Estimates, from a fitted model

For each compound: ML-estimated forbidden gap [electron volts]; ML-estimated highest phonon frequency [cm⁻¹]; ML-estimated atomic volume [Å³]; ML-estimated bulk modulus [GPa]
Tl₀.₀₄K₁.₉₆WS₄ = 2.4 490 27.9 16
monoclinic Y₂S₂.₉₅Se₀.₀₅ (P2₁/m, No. 11) = 2.8 350 23.6 73
TlDySe₂ = 1.5 160 28.5 42
Rb4Zr3Se16 (C2/c) = 1.7 290 29.7 21
ZnCuTeBr₂O₃ = 2.5 740 20.1 27
AsS₃Co = 1.5 430 19.11 32
LaMgAgAs₀.₃P₁.₇ = 0.9 320 22.0 66
tetragonal Sr₂YNbS₆ (I4/m, No. 87) = 1.5 420 23.2 66